Surrogate-model predictions

- monoclinic HfO2, one Ni atom in place of a host Hf atom adjacent to Lu occupying one Hf site: surrogate HSE06 binding energy of the pair in charge state -4 -0.46 eV
- alpha-GaN, Fe on Ga's site next to interstitial Na: surrogate HSE06 (remark: shallow levels aren't counted) transition level above valence band (+1/0) 2.04 eV
- alpha-quartz SiO₂ in #154, P dopant on a Si site complexed with interstitial vanadium: surrogate HSE06 pairing energy (positive if bound) for (P_Si–vanadiumᵢ)⁺ from P_Si⁺ + vanadiumᵢ⁰ 1.28 eV
- 4H-SiC, S_C-Sb_C complex: surrogate HSE06 binding energy (positive if they attract) (S_C(+1) + Sb_C(+1) → S_C–Sb_C(+2)) -0.45 eV